Machine-learning estimates, not calculations

With ML-r2SCAN+rVV10, we obtain for Co(0001) in contact with anti-rutile-structured Ti₂N(101) (remark: this method has passed no lab check, and failed one on pairs that react) a work of separation of 3.31 J/m².
With ML-r2SCAN+rVV10, we obtain for SnSe(010) [Cmcm] deposited on cubic NaBr(110) a work of separation of 0.3 J/m².